Machine-learning estimates, not calculations

When the Cd_Hf substitutional defect and the Ba-on-Hf substitution side by side in HfO2 (Pca21) is calculated with surrogate HSE06, the pair binding energy at total charge 0 is 1.21 eV.